Machine-learning estimates for known or invented materials (not first-principles results).

ML-r2SCAN, quasi-harmonic to first order run on LiN₃ (lithium azide) in C2/m finished: mean linear thermal expansion at 300 K by r2SCAN = 40.6 10⁻⁶/K
ML-r²SCAN run on SrBa₂ in Im-3m finished: phonon-limited resistivity at 300 K = 37.8 μΩ cm
ML-r²SCAN run on ZnAg₂Pd₅ in I4/mmm finished: shear modulus = 44.0 GPa
ML-r²SCAN run on Mo₇Ga₄Mn₁₄Ta₇Yb (101) surface in P4/mmm finished: work function = 3.95 eV